Estimated by a model fitted to DFT

ordered Hf0.5Zr0.5O2 [Pc], substitutional Si impurity at the Hf site complexed with a substitutional Ca impurity at the Hf site (Si_Hf–Ca_Hf), alloy with ordered site occupancy | ML-HSE06 (remark: shallow levels aren't counted) | (−2/−4) transition level above the valence band: 5.33 eV
4H-silicon carbide [P63mc], substitutional Ba impurity at the C site complexed with a substitutional As impurity at the Si site (Ba_C–As_Si) | surrogate HSE06 (remark: shallow levels aren't counted) | (+1/0) donor level above the valence band: 1.52 eV
wurtzite ZnO [P63mc], Mo on Zn's site next to interstitial Na | estimated HSE06 (remark: shallow levels aren't counted) | (+2/+1) double donor level above the valence band: 2.2 eV
baddeleyite (zirconium dioxide), substitutional Ti impurity at the Zr site complexed with a substitutional Cd impurity at the Zr site (Ti_Zr–Cd_Zr) | estimated HSE06 (remark: shallow levels aren't counted) | (−1/−2) double acceptor level above the valence band: 1.19 eV
monoclinic hafnia [P21/c], substitutional Mn impurity at the Hf site complexed with a substitutional Ba impurity at the Hf site (Mn_Hf–Ba_Hf) | estimated HSE06 (remark: shallow levels aren't counted) | (+2/+1) double donor level above the valence band: 0.37 eV
w-aluminum nitride, Fe interstitial complexed with a substitutional P impurity at the Al site (Fe_i–P_Al) | ML-estimated HSE06 (remark: shallow levels aren't counted) | (+3/+2) triple donor level above the valence band: 1.98 eV
β-Si3N4 [P63/m], Al on Si's site next to Na on Si's site | estimated HSE06 (remark: shallow levels aren't counted) | (−2/−3) triple acceptor level above the valence band: 2.61 eV
diamond cubic silicon, substitutional Ta complexed with substitutional As (Ta_Si–As_Si) | estimated HSE06 (remark: shallow levels aren't counted) | (+2/+1) double donor level above the valence band: 0.49 eV